Estimates, from a fitted model

Keep in mind that the ML-estimated shear sound velocity of K5TbBr2Cl6 is 1.84 km s⁻¹.